Estimates for ideal, clean interfaces

Hf2Ge(112) [I4/mcm] with a LaNi2(111) [Fd-3m] overlayer was studied in ML-predicted r²SCAN+rVV10, where its work of separation (WoS) equals 3 J/m2.

LaCuOS(102) [P4/nmm] with a Nb3Au(100) [Pm-3n] overlayer was studied in ML-predicted r²SCAN+rVV10 (remark: this method failed a lab check: work of separation), where its work of separation (WoS) equals 2.1 J/m2.

Cu3NbSe4(110) [P-43m] with a Zr5Al3C(10-10) [P6_3/mcm] overlayer was studied in ML-predicted r²SCAN+rVV10 (remark: this method failed a lab check: work of separation), where its work of separation (WoS) equals 2 J/m2.

NbO(100) [Pm-3m] with a ZrTe(10-10) [P-6m2] overlayer was studied in ML-predicted r²SCAN+rVV10, where its work of separation (WoS) equals 1.5 J/m2.

MgI2(0001) [P-3m1] with a TaO2(110) [P4_2/mnm] overlayer was studied in ML-predicted r²SCAN+rVV10 (remark: this method failed a lab check: work of separation), where its work of separation (WoS) equals 0.3 J/m2.

Within ML-predicted r²SCAN+rVV10, VFeSb(110) [F-43m] with a BeTe(110) [F-43m] overlayer is found to have a work of separation (WoS) of 2.1 J/m2.

La(111) bonded to Ta2O5(100) was studied in ML-predicted r²SCAN+rVV10 (remark: this method failed a lab check: a work of adhesion's change between two substrates), where its interfacial cleavage energy equals 1.7 J/m2.

Li(110) bonded to TiAl-terminated Ti3AlN(001) was studied in ML-predicted r²SCAN+rVV10 (remark: this method has passed no lab check, and failed one on pairs that react), where its interfacial cleavage energy equals 1.7 J/m2.

Within ML-predicted r²SCAN+rVV10, Au(111) [Fm-3m] with a Nb3Si(110) [P4_2/n] overlayer is found to have a work of separation (WoS) of 3.9 J/m2.

KMnF3(111) [Pm-3m] with a PtS(110) [P4_2/mmc] overlayer was studied in ML-predicted r²SCAN+rVV10, where its work of separation (WoS) equals 0.9 J/m2.

ScAlN2(100) [Pmc2_1] [wurtzite (11-20)] with a HgIn(01-12) [R-3m] overlayer was studied in ML-predicted r²SCAN+rVV10 (remark: this method failed a lab check: work of separation), where its work of separation (WoS) equals 1.2 J/m2.

Within ML-predicted r²SCAN+rVV10, BaZnF4(110) [Cmc2_1] with a Sr2ZnN2(001) [I4/mmm] overlayer is found to have a work of separation (WoS) of 1.1 J/m2.